Estimates, from a fitted model

For each compound: ML-estimated ε_∞; ML-estimated formation enthalpy [eV/atom]; ML-estimated band gap energy [eV]; ML-estimated incompressibility [GPa]
NaHg$_2$I$_5$ | 4.86, -0.58, 2.49, 13.0
Eu$_{0.94}$Ba$_{0.06}$Zn$_2$Sb$_2$ | 14.6, -0.60, 0.44, 43.9
Co$_{2.55}$Al$_{0.45}$O$_4$ | 6.1, -1.64, 1.76, 233
As$_2$Mg | 8.7, -0.41, 1.58, 41.1
Ba4TiSi3O12 | 3.22, -3.37, 4.22, 84
Ba$_3$InCo$_2$B$_2$N$_7$ | 5.5, -0.77, 1.47, 89
SrW$_2$Se$_2$S$_3$ | 9.5, -1.05, 1.13, 62
In$_{0.2}$Cr$_{1.8}$HgS$_4$ | 8.3, -0.75, 1.31, 92
NaS$_{12}$P$_4$Fe | 4.97, -0.48, 2.10, 19.8
Cu0.9Mn0.1Cr2O4 | 6.1, -2.00, 1.78, 161
Rb5PtF9 | 2.05, -2.59, 3.45, 28.4
CaLaCoO$_4$ | 4.98, -2.79, 2.18, 133
HfCr$_3$F$_{13}$ | 2.37, -3.21, 3.73, 42.5
Cd$_{0.8}$Ca$_{0.2}$F$_2$ (Fm-3m, No. 225) | 2.33, -2.79, 7.09, 95
SrAu$_2$F$_8$ | 2.35, -1.98, 3.49, 20.9
Ca$_4$Ti$_3$O$_{10}$ | 4.91, -3.43, 3.40, 161